Values estimated by a neural network for materials that may not exist (not first-principles results)

According to ML-r²SCAN+rVV10, amorphous (In₂O₃)₀.₃₈₉(SnO₂)₀.₄₁₃(Ga₂O₃)₀.₁₉₈ (remark: a learned potential made the glass) has a ρ of 6.47 g/cm3. According to ML-DFT (r2SCAN), the (011) surface of RbLiB28PbO5 (P-1) has a surface formation energy of 2.02 J/m^2.